Surrogate-model predictions

We ran surrogate HSE06 hybrid DFT on P on Hf's site next to S on O's site in monoclinic HfO2 (P21/c) and found that its pairing energy for P_Hf^• + S_O^•• ⇌ (P_Hf-S_O)^••• (positive = bound) is 1.39 eV.